Machine-learning estimates for known or invented materials (not calculations)

Calculations on the (0001) surface of Mg3CrN3 [P63/mmc] with ML-DFT (r2SCAN) yield an ionization energy of 3.0 eV.